Estimates, from a fitted model

For each compound: ML-estimated band gap E_g [eV]; ML-estimated characteristic Debye temperature [kelvins]
NaAs$_{0.97}$Bi$_{0.03}$Se$_{2}$, 1.66 190
MnO$_{1.8}$Br$_{0.2}$, 1.58 440
VAlBaO$_{3}$F$_{2}$, 2.15 420
CdLaSeS, 2.06 220
Si0.95Sn0.05S2, 3.30 260
Cu0.6Sn0.4I, 1.95 140
double perovskite GdLiCs$_{2}$Cl$_{6}$, 6.23 190
Dy3AlFeSe7, 1.13 230
lithium chromium tin oxide Li$_{2}$CrSnO$_{6}$, 2.29 460
Ga$_{2}$BaSiSe$_{6}$, 2.82 220
SnAg$_{2}$S$_{2}$Se (Imm2, orthorhombic), 1.31 170
CsZn2Bi3O7, 2.84 220
Ca3Al2N3.96P0.04, 3.43 610
Zn$_{1.1}$Cu$_{1.95}$Se$_{4}$Sn$_{0.768}$Ge$_{0.192}$, 1.06 250
Bi0.6B1.4O3 (P21/c), 4.12 360
CdS$_{0.94}$O$_{0.06}$, 2.32 210